Surrogate-model predictions

4H-SiC, Cl_Si-S_C pair by ML-estimated HSE06 → neutral-state association energy 3.35 eV
monoclinic HfO2, P replacing a Hf atom paired with interstitial Li by surrogate HSE06 → binding energy (positive if they attract) (Fermi level at the host's own trapped hole's level) 0.53 eV